Approximate values from a learned model for real and hypothetical materials (not first-principles results).

| Crystal | Symmetry | Case | Theory | Remark | Transition level ε(0/1+) measured from the VBM [eV] |
|---|---|---|---|---|---|
| Ga<sub>7</sub>InSb<sub>8</sub> | F-43m | Sb-on-In antisite | ML-DD-RSH-CAM | further charges may be stable | 0.69 |
| MgB<sub>2</sub>C<sub>2</sub> | Cmce | Al incorporated on the C sublattice | ML-r2SCAN with HSE06 band edges | further charges may be stable | 1.13 |
| TiAs<sub>2</sub>O<sub>7</sub> | C2/c | H in an interstitial position | ML-HSE | further charges may be stable | 3.83 |
| Rh<sub>2</sub>O<sub>3</sub> | Pbcn | F incorporated on the O sublattice | ML-HSE | further charges may be stable | 2.03 |
| As<sub>4</sub>Te<sub>6</sub> | I-4 | As interstitial | ML-HSE | further charges may be stable | 0.87 |
| zircon-type ZrSiO<sub>4</sub> | - | As incorporated on the Si sublattice | ML-PBE0 | further charges may be stable | 5.02 |
| Mn<sub>3</sub>GeTe<sub>4</sub> | P4<sub>2</sub> | Al incorporated on the Mn sublattice | ML-r2SCAN+rVV10 with HSE06 band edges | further charges may be stable | 0.93 |
| KTlTe | Pnma | Pb incorporated on the Tl sublattice | ML-HSE | further charges may be stable | 1.42 |
| Ca<sub>3</sub>Al<sub>2</sub>N<sub>4</sub> | Pnnm | Ca interstitial | ML-r2SCAN with HSE06 band edges | further charges may be stable | 3.36 |
| ZnGe<sub>2</sub>O<sub>5</sub> | Cmcm | N incorporated on the O sublattice | ML-r2SCAN with HSE06 band edges | further charges may be stable | 0.51 |
| BaY2Si2O7F2 | P-1 | F vacancy | ML-r2SCAN with HSE06 band edges | further charges may be stable | 5.44 |
| AlSb | Cm | Si incorporated on the Sb sublattice | ML-HSE | further charges may be stable | 0.01 |
| Sn2GeOsS4 | P1 | Ge vacancy | ML-HSE | further charges may be stable | 0.33 |
| Li<sub>2</sub>CoSeIO<sub>8</sub> | C2/c | Cr incorporated on the Co sublattice | ML-r2SCAN with HSE06 band edges | further charges may be stable | 2.31 |
| TbSF | P4/nmm | I incorporated on the S sublattice | ML-r2SCAN with HSE06 band edges | further charges may be stable; 4f levels left out | 2.18 |
| PdSeO<sub>3</sub> | P2<sub>1</sub>/m | F incorporated on the O sublattice | ML-DD-RSH-CAM | further charges may be stable | 2.17 |
| PbB<sub>4</sub>O<sub>7</sub> | Pmn2<sub>1</sub> | vacant B site | ML-HSE | further charges may be stable | 0.68 |
| InGaP<sub>2</sub> | R3m | P-on-In antisite | ML-r2SCAN+rVV10 with HSE06 band edges | further charges may be stable | 1.01 |
| Ba2CaTeO6 | Fm-3m | Ba on Ca's site | ML-r2SCAN with HSE06 band edges | further charges may be stable | 0.81 |
| C<sub>10</sub>H<sub>16</sub>O<sub>5</sub> | P1 | vacant H site | ML-r2SCAN with HSE06 band edges | further charges may be stable | 1.21 |
| SrMoO<sub>4</sub> | I4<sub>1</sub>/a | I incorporated on the O sublattice | ML-HSE | further charges may be stable | 3.46 |
| MgGa<sub>2</sub>SiN<sub>4</sub> | I-42m | C incorporated on the N sublattice | ML-r2SCAN with HSE06 band edges | further charges may be stable | 0.51 |
| Ag<sub>3</sub>Bi<sub>3</sub>ZrS<sub>8</sub> | R-3m | Sc incorporated on the Ag sublattice | ML-r2SCAN+rVV10 with HSE06 band edges | further charges may be stable | 1.34 |
| CdZn<sub>4</sub>Se<sub>5</sub> | I-4m2 | Dy incorporated on the Cd sublattice | ML-HSE | further charges may be stable; 4f levels left out | 2.10 |
| AuInSe2 | P-1 | Sn on In's site | ML-HSE | further charges may be stable | 1.18 |
| LiNbO3 | R3c | Co on Li's site | ML-HSE | further charges may be stable | 4.30 |
| AgBe2AlSe4 | I-42m | Al vacancy | ML-HSE | further charges may be stable | 0.64 |
| NbSi4N7 | F-43m | N on Si's site | ML-HSE | further charges may be stable | 1.39 |
| TiZrO<sub>4</sub> | P-1 | vacant O site | ML-r2SCAN with HSE06 band edges | further charges may be stable | 3.98 |
| AlPO<sub>4</sub> | P3<sub>1</sub>21 | Si incorporated on the Al sublattice | ML-HSE | further charges may be stable | 6.23 |
| MgCd<sub>3</sub>S<sub>4</sub> | P-43m | S-on-Cd antisite | ML-HSE | further charges may be stable | 0.89 |
| Sc<sub>2</sub>GeTe<sub>4</sub> | C2/m | F incorporated on the Te sublattice | ML-HSE | further charges may be stable | 0.81 |